Calculated results with some random noise added

β-gallium sesquioxide in No. 12, Ca–In defect pair (Ca_Ga–In_Ga) by approximate HSE06 hybrid DFT -> binding energy (positive if they attract) (between neutral defects) 0.21 eV
cubic Y2O3 in Ia-3, Ca on Y's site next to a vacancy of Y by approximate HSE06 hybrid DFT (remark: the host may rearrange around Ca_Y–v_Y(+1); the host may rearrange around v_Y(+2); a lower state of v_Y(+2) may be missing) -> binding energy (positive if they attract) (Ca_Y(-1) + v_Y(+2) → Ca_Y–v_Y(+1)) 0.77 eV
alpha-aluminum(III) oxide in No. 167, C–Ca defect pair (C_Al–Ca_Al) by approximate HSE06 hybrid DFT -> binding energy (positive if they attract) (C_Al(+1) + Ca_Al(-1) → C_Al–Ca_Al(0)) 1.27 eV
antiferrodistortive strontium titanium trioxide, Sc–vacancy defect pair (Sc_Ti–v_Sr) by approximate HSE06 hybrid DFT (remark: sensitive to the host's soft mode; the perfect host can distort, which the reference lacks; the host may rearrange around Sc_Ti–v_Sr(0); the host may rearrange around v_Sr(0)) -> binding energy (positive if they attract) (Sc_Ti(-1) + v_Sr(0) + h⁺ → Sc_Ti–v_Sr(0)) 0.48 eV
zinc-blende GaP in F-43m, N on P's site next to O on P's site by approximate HSE06 hybrid DFT -> binding energy (positive if they attract) (between neutral defects) 0.33 eV
hafnium zirconate in No. 7, Ga–W defect pair (Ga_Hf–W_Hf), ordered mixed crystal by approximate HSE06 hybrid DFT (remark: a level of Ga_Hf–W_Hf may be missing) -> binding energy (positive if they attract) (between neutral defects) 2.71 eV
4H-SiC in P63mc, interstitial H next to interstitial N by approximate HSE06 hybrid DFT (remark: N_i can rearrange into a lower defect) -> binding energy (positive if they attract) (between neutral defects) 3.84 eV
carbon in No. 227, Ge–P defect pair (Ge_C–P_C) by approximate HSE06 hybrid DFT -> binding energy (positive if they attract) (Fermi level at the conduction band's bottom) -1.43 eV
2H-moly disulfide in No. 194, molybdenum–sulfur divacancy (v_Mo–v_S) by approximate HSE06 hybrid DFT -> binding energy (positive if they attract) (v_Mo(-1) + v_S(-1) → v_Mo–v_S(-2)) 2.63 eV
diamond cubic elemental silicon in No. 227, Ge–Cr defect pair (Ge_Si–Cr_i) by approximate HSE06 hybrid DFT -> binding energy (positive if they attract) (Fermi level at the conduction band's bottom) -0.33 eV
c-boron nitride, C–Si defect pair (C_N–Si_B) by approximate HSE06 hybrid DFT -> binding energy (positive if they attract) (C_N(-1) + Si_B(+1) → C_N–Si_B(0)) 0.74 eV
ZB gallium monoarsenide, Cu–Li defect pair (Cu_Ga–Li_i) by approximate HSE06 hybrid DFT -> binding energy (positive if they attract) (between neutral defects) 2.03 eV
m-zirconium(IV) oxide, vacancy–H defect pair (v_Zr–H_i) by approximate HSE06 hybrid DFT (remark: v_Zr can rearrange into a lower defect) -> binding energy (positive if they attract) (v_Zr(-4) + H_i(+1) → v_Zr–H_i(-3)) 2.08 eV
α-gallium mononitride, B–Sn defect pair (B_Ga–Sn_Ga) by approximate HSE06 hybrid DFT -> binding energy (positive if they attract) (between neutral defects) 0.5 eV
calcium difluoride in No. 225, La–H defect pair (La_Ca–H_i) by approximate HSE06 hybrid DFT -> binding energy (positive if they attract) (between neutral defects) 3.43 eV
2H-tungsten(IV) selenide in No. 194, Nb–O defect pair (Nb_W–O_Se) by approximate HSE06 hybrid DFT -> binding energy (positive if they attract) (Fermi level at the conduction band's bottom) 0.27 eV
monoclinic hafnium(IV) oxide, C–F defect pair (C_O–F_O) by approximate HSE06 hybrid DFT (remark: C_O–F_O(+7) has rearranged away from the named sites; C_O–F_O(+7) may not be converged; the host may rearrange around C_O(+6); C_O(+6) may not be converged) -> binding energy (positive if they attract) (C_O(+6) + F_O(+1) → C_O–F_O(+7)) -1.19 eV
HfSiO4 in I41/amd, N on O's site next to Si on Hf's site by approximate HSE06 hybrid DFT (remark: N_O–Si_Hf(+4) may not be converged) -> binding energy (positive if they attract) (N_O(+4) + Si_Hf(0) → N_O–Si_Hf(+4)) 3.69 eV
rhombohedral lanthanum aluminium oxide, oxygen divacancy (v_O–v_O) by approximate HSE06 hybrid DFT -> binding energy (positive if they attract) (between neutral defects) 0.44 eV
bixbyite diindium trioxide, Ti–Zn defect pair (Ti_In–Zn_In) by approximate HSE06 hybrid DFT (remark: the host may rearrange around Ti_In–Zn_In(+2); the host may rearrange around Zn_In(+1)) -> binding energy (positive if they attract) (Ti_In(+1) + Zn_In(+1) → Ti_In–Zn_In(+2)) -0.12 eV
zinc blende SiGe, P–Sn defect pair (P_Si–Sn_Ge), ordered mixed crystal by approximate HSE06 hybrid DFT (remark: P_Si–Sn_Ge(+1) can rearrange into a lower defect; P_Si(+1) can rearrange into a lower defect; Sn_Ge(0) can rearrange into a lower defect) -> binding energy (positive if they attract) (P_Si(+1) + Sn_Ge(0) → P_Si–Sn_Ge(+1)) 0.01 eV
wurtzite zinc monoxide, S–S defect pair (S_O–S_O) by approximate HSE06 hybrid DFT (remark: the host may rearrange around S_O(+2)) -> binding energy (positive if they attract) (S_O(0) + S_O(+2) → S_O–S_O(+2)) 0.78 eV
wurtzite AlN in P63mc, Hf on Al's site next to Zr on Al's site by approximate HSE06 hybrid DFT -> binding energy (positive if they attract) (Hf_Al(+1) + Zr_Al(+1) → Hf_Al–Zr_Al(+2)) -0.41 eV
low quartz (silicon(IV) oxide), C–Sn defect pair (C_Si–Sn_Si) by approximate HSE06 hybrid DFT -> binding energy (positive if they attract) (Fermi level at the valence band's top) 0.55 eV